{"compound": "CuC6N4H6", "space_group": "P21/c", "method": "ML-r²SCAN+rVV10", "hole mass [m0]": 9.8}
{"compound": "Fe (110)/Ba₄Ta₂O₉ (0001)", "method": "ML-r²SCAN+rVV10", "remark": "this method failed a lab check", "ideal work of separation (W_sep) [J m-2]": 0.46}
{"compound": "CsPaF₆(001) surface", "space_group": "P4/mmm", "system": "from the bulk band edges", "method": "ML-r²SCAN", "ionisation energy [eV]": 8.12}
{"compound": "amorphous Ta63Ge37 oxide", "method": "ML-r²SCAN with HSE06's shift", "remark": "a learned potential made the glass; this method failed a lab check", "predicted Tauc gap energy ET [eV]": 4.92}